These calculated values have been blurred a little, so none is exact

We ran approximate HSE06 on the tin–lanthanum complex (SnHf–LaHf) in baddeleyite-type hafnium dioxide and found that its transition level below conduction band (-1/-3) is 0.77 eV.